{"formula": "a-Al0.76La0.18Si0.06O1.53", "xc": "ML-HSE", "remark": "a learned potential made the glass", "estimated band gap including tail states [eV]": 5.35}
{"formula": "a-Si0.42Mg0.35La0.12Al0.11O1.535", "xc": "ML-HSE", "remark": "a learned potential made the glass", "estimated band gap including tail states [eV]": 5.52}
{"formula": "amorphous silicon tantalum oxynitride (Ta/(Si+Ta) = 0.38, N/(N+O) = 0.14)", "xc": "ML-HSE", "remark": "a learned potential made the glass", "estimated band gap including tail states [eV]": 3.81}
{"formula": "amorphous silicon aluminum yttrium titanium oxynitride (Al/(Si+Al+Y+Ti) = 0.43, Y/(Si+Al+Y+Ti) = 0.06, Ti/(Si+Al+Y+Ti) = 0.03, N/(N+O) = 0.28)", "xc": "ML-HSE", "remark": "a learned potential made the glass", "estimated band gap including tail states [eV]": 3.90}
{"formula": "a-Ga0.17As0.28Te0.34S0.21", "xc": "ML-r2SCAN+D3", "remark": "a learned potential made the glass", "estimated E_gap (excl. tail states) [eV]": 1.23}
{"formula": "amorphous gallium aluminum tantalum oxynitride (Al/(Ga+Al+Ta) = 0.41, Ta/(Ga+Al+Ta) = 0.15, N/(N+O) = 0.3)", "xc": "ML-r²SCAN", "remark": "a learned potential made the glass", "estimated band gap including tail states [eV]": 2.85}
{"formula": "a-Y0.47Al0.32Si0.13Ti0.08O1.605", "xc": "ML-r²SCAN", "remark": "a learned potential made the glass", "estimated band gap including tail states [eV]": 3.63}
{"formula": "amorphous Ga29S71", "xc": "ML-HSE", "remark": "a learned potential made the glass", "estimated E_gap (excl. tail states) [eV]": 2.54}
{"formula": "a-Si0.67Ti0.2Y0.13O1.935", "xc": "ML-HSE", "remark": "a learned potential made the glass", "estimated band gap including tail states [eV]": 4.73}
{"formula": "a-La0.54Al0.35Ge0.11O1.555", "xc": "ML-r²SCAN", "remark": "a learned potential made the glass", "estimated band gap including tail states [eV]": 4.08}
{"formula": "amorphous silicon strontium oxynitride (Sr/(Si+Sr) = 0.5, N/(N+O) = 0.38)", "xc": "ML-r²SCAN", "remark": "a learned potential made the glass", "estimated band gap including tail states [eV]": 2.71}
{"formula": "amorphous silicon tantalum oxynitride (Ta/(Si+Ta) = 0.34, N/(N+O) = 0.23)", "xc": "ML-HSE", "remark": "a learned potential made the glass", "estimated band gap including tail states [eV]": 3.49}
{"formula": "a-Al0.74La0.19Si0.07O1.535", "xc": "ML-HSE", "remark": "a learned potential made the glass", "estimated band gap including tail states [eV]": 5.36}
{"formula": "amorphous S67Y27Sr6 oxynitride with 24% N", "xc": "ML-r²SCAN", "remark": "a learned potential made the glass", "estimated band gap including tail states [eV]": 3.38}
{"formula": "a-As0.25Sb0.42Se0.33", "xc": "ML-HSE", "remark": "a learned potential made the glass", "estimated E_gap (excl. tail states) [eV]": 1.47}
{"formula": "a-Ge0.72Mg0.28O1.72", "xc": "ML-HSE", "remark": "a learned potential made the glass", "estimated band gap including tail states [eV]": 4.50}